Machine-learning estimates, not calculations

Within surrogate r2SCAN+rVV10, the Co2B(110) [I4/mcm]/NbGa3(101) [I4/mmm] interface is found to have a separation work of 4.16 J/m2.
Re(0001) on N-ended TaN(10−12) (tungsten carbide structure) was studied in surrogate r2SCAN+rVV10 (remark: this method has passed no lab check, and failed one on pairs that react), where its ideal work of separation (W_sep) equals 3.14 J/m2.
the Pd(111) [Fm-3m]/NaCl(110) [Fm-3m] interface was studied in surrogate r2SCAN+rVV10 (remark: this method failed a lab check: work of separation), where its separation work equals 0.73 J/m2.
Within surrogate r2SCAN+rVV10, the Al(100) [Fm-3m]/Os(10-11) [P63/mmc] interface is found to have a separation work of 5.06 J/m2.
the PrCd(110) [Pm-3m]/CaZnF4(101) [I41/a] interface was studied in surrogate r2SCAN+rVV10 (remark: this method failed a lab check: work of separation), where its separation work equals 1.81 J/m2.
CoAl(110) on Mo2N(100) (anti-anatase structure) was studied in surrogate r2SCAN+rVV10 (remark: this method has passed no lab check, and failed one on pairs that react), where its ideal work of separation (W_sep) equals 3.49 J/m2.
Within surrogate r2SCAN+rVV10, the ZrN(100) [Fm-3m]/CaF2(110) [Fm-3m] interface (remark: this method failed a lab check: work of separation) is found to have a separation work of 0.93 J/m2.
the ZnS(100) [F-43m]/CaWO4(001) [I41/a] interface was studied in surrogate r2SCAN+rVV10, where its separation work equals 0.84 J/m2.
Within surrogate r2SCAN+rVV10, the MoGe2(101) [Pnma]/CaO2(001) [I4/mmm] interface (remark: this method failed a lab check: work of separation) is found to have a separation work of 2.54 J/m2.
Pm-3n V3Sb(110) on Pnnm PtGe2(110) was studied in surrogate r2SCAN+rVV10, where its separation work equals 4.49 J/m2.
the Ca4As2O(101) [I4/mmm]/PbS(100) [Fm-3m] interface was studied in surrogate r2SCAN+rVV10, where its separation work equals 0.98 J/m2.
Cmcm YGe3(021) on Fm-3m Th(110) was studied in surrogate r2SCAN+rVV10, where its separation work equals 2.64 J/m2.
the Cr3C(011) [Pnma]/LuIr2(100) [Fd-3m] interface was studied in surrogate r2SCAN+rVV10, where its separation work equals 4.55 J/m2.
Within surrogate r2SCAN+rVV10, I4/mcm Zr2Si(101) on Pmc21 AlGaN2(010) [wurtzite (10-10)] (remark: this method failed a lab check: work of separation) is found to have a separation work of 2.77 J/m2.
the CrO2(100) [P42/mnm]/TiO2(100) [P42/mnm] interface was studied in surrogate r2SCAN+rVV10 (remark: this method failed a lab check: work of separation), where its separation work equals 2.52 J/m2.
Within surrogate r2SCAN+rVV10, a Na(110)/AlPO4(10−12) stack (remark: this method failed a lab check: a work of adhesion's change between two substrates) is found to have an ideal work of separation (W_sep) of 0.85 J/m2.
Within surrogate r2SCAN+rVV10, the Co(100) [Fm-3m]/CoSi2(110) [Fm-3m] interface is found to have a separation work of 4.53 J/m2.
Within surrogate r2SCAN+rVV10, the BaNbO3(111) [Pm-3m]/CaF2(111) [Fm-3m] interface (remark: this method failed a lab check: work of separation) is found to have a separation work of 0.77 J/m2.
Within surrogate r2SCAN+rVV10, the CuAl2(110) [I4/mcm]/BaSiF6(11-20) [R-3m] interface (remark: this method failed a lab check: work of separation) is found to have a separation work of 0.45 J/m2.
Within surrogate r2SCAN+rVV10, P6/mmm ThIr5(10-10) on P-421m BaTe3(100) (remark: this method failed a lab check: work of separation) is found to have a separation work of 2.78 J/m2.
the AlF3(10-11) [R-3c]/Sr2Ge(001) [Pnma] interface was studied in surrogate r2SCAN+rVV10, where its separation work equals 1.3 J/m2.
Pm-3n Mo3Ge(110) on F-43m SiGe(110) was studied in surrogate r2SCAN+rVV10 (remark: this method failed a lab check: work of separation), where its separation work equals 4.02 J/m2.
Fm-3m Co(110) on P63/mmc Os(10-11) was studied in surrogate r2SCAN+rVV10, where its separation work equals 5.32 J/m2.
Within surrogate r2SCAN+rVV10, the CrO2(101) [P42/mnm]/Be2C(111) [Fm-3m] interface (remark: this method failed a lab check: work of separation) is found to have a separation work of 2.53 J/m2.